Estimated by a model fitted to DFT

When the Fe interstitial carrying total charge +2 in rutile GeO2 is calculated with ML-estimated r2SCAN, the migration barrier is 1.12 eV.

We ran ML-predicted r2SCAN on the Cr interstitial with charge +2 in Al2O3 (θ-phase) and found that its migration enthalpy is 0.75 eV.